Machine-learning estimates, not calculations

compound	functional	remark	work of separation [J/m²]
film of SrSn(010) on Si(111)	ML-predicted r2SCAN+rVV10	this method failed a lab check: work of separation	1.5
film of Co$_2$Si(101) on Mg$_2$NF(101)	ML-predicted r2SCAN+rVV10	this method failed a lab check: work of separation	1.6